Q: What does ML-r2SCAN+rVV10 with HSE06 band edges give for a RhSi(110)/SrN2O6(100) Schottky contact (remark: this method failed a lab check)?
A: The electron injection barrier is 1.0 eV.

Q: What does ML-r2SCAN+rVV10 with HSE06 band edges give for P63/mmc Os(10-11) on R-3m RbHoS2(0001) (remark: this method failed a lab check; 4f levels left out)?
A: The electron injection barrier is 2.9 eV.

Q: What does ML-r2SCAN+rVV10 with HSE06 band edges give for a Zn(10-10)/InSb(111)A Schottky contact (remark: this method failed a lab check)?
A: The electron injection barrier is 0.0 eV.

Task: estimate the ML-r2SCAN+rVV10 with HSE06 band edges result for a SrPd5(0001)/rhombohedral MoS2(0001) Schottky contact (remark: this method failed a lab check).
Answer: electron injection barrier 0.6 eV

Q: What does ML-r2SCAN+rVV10 with HSE06 band edges give for P-3m1 Sc2C(01-11) on Fm-3m LaN(100) (remark: this method failed a lab check)?
A: The electron injection barrier is -0.6 eV.

Task: estimate the ML-r2SCAN+rVV10 with HSE06 band edges result for a VB2(10-11)/orthorhombic CaSnO3(001) Schottky contact, coincidence cell 2 (remark: this method failed a lab check).
Answer: electron injection barrier 0.4 eV

Task: estimate the ML-r2SCAN+rVV10 with HSE06 band edges result for a Hf3Ge(100)/cubic ZnS(110) Schottky contact (remark: this method failed a lab check).
Answer: electron injection barrier 1.1 eV

Task: estimate the ML-r2SCAN+rVV10 with HSE06 band edges result for a Cr3C2(100)/Ge(111) Schottky contact, coincidence cell 4 (remark: this method failed a lab check).
Answer: electron injection barrier 0.6 eV

Task: estimate the ML-r2SCAN+rVV10 with HSE06 band edges result for P6/mmm TaB2(10-11) on P63mc AlN(11-20) (remark: this method failed a lab check).
Answer: electron injection barrier 2.5 eV

Task: estimate the ML-r2SCAN+rVV10 with HSE06 band edges result for an Au(111)/CaS(100) Schottky contact (remark: this method failed a lab check).
Answer: electron injection barrier 1.5 eV

Q: What does ML-r2SCAN+rVV10 with HSE06 band edges give for P63/mmc Co(10-11) on F-43m GaAs(110) (remark: this method failed a lab check)?
A: The electron injection barrier is 0.5 eV.

Task: estimate the ML-r2SCAN+rVV10 with HSE06 band edges result for a body-centered cubic W(111)/ZnSb2O6(100) Schottky contact (remark: this method failed a lab check).
Answer: electron injection barrier -0.5 eV

Q: What does ML-r2SCAN+rVV10 with HSE06 band edges give for a Be(0001)/BeO(11-20) Schottky contact (remark: this method failed a lab check)?
A: The electron injection barrier is 4.9 eV.

Q: What does ML-r2SCAN+rVV10 with HSE06 band edges give for a SmRh(100)/CuBSe2(103) Schottky contact (remark: this method failed a lab check; 4f levels left out)?
A: The electron injection barrier is 1.4 eV.

Q: What does ML-r2SCAN+rVV10 with HSE06 band edges give for P-6m2 TaN(10-11) on P4/nmm Bi2OS2(001) (remark: this method failed a lab check)?
A: The electron injection barrier is -0.5 eV.

Q: What does ML-r2SCAN+rVV10 with HSE06 band edges give for P63/mmc Ti2AlC(0001) on I-4 Cu2ZnSnSe4(001), fit 3 (remark: this method failed a lab check)?
A: The electron injection barrier is 0.1 eV.